| Formula | Space group | Method | Result |
|---|---|---|---|
| Ba4Pt3Ag | Pmm2 | ML-r2SCAN | Drude plasma energy ħΩ_p 3.02 eV |
| La<sub>2</sub>Pt<sub>3</sub>AgGe<sub>4</sub> | P-4m2, tetragonal | ML-r2SCAN | Drude plasma energy ħΩ_p 4.66 eV |
| ScCo6Ga6 | Immm | ML-r2SCAN | Drude plasma energy ħΩ_p 3.04 eV |
| Hf<sub>4</sub>InC<sub>2</sub>S | P-6m2, hexagonal | ML-r2SCAN | Drude plasma energy ħΩ_p 3.45 eV |
| Y2Cu | I4/mmm | ML-r2SCAN | r2SCAN plasma frequency 3.42 eV |
| BaAlGeF | P4/nmm, tetragonal | ML-r2SCAN, from the Fermi surface | average plasma frequency 1.24 eV |
| ScCr<sub>2</sub>SnS<sub>2</sub> | Cmm2, orthorhombic | ML-r2SCAN+rVV10 | Drude plasma energy ħΩ_p 2.05 eV |
| Dy<sub>2</sub>Zr<sub>3</sub>Mn<sub>14</sub>Ga<sub>8</sub>Co<sub>21</sub> | P-6m2, hexagonal | ML-r2SCAN | Drude plasma energy ħΩ_p 2.04 eV |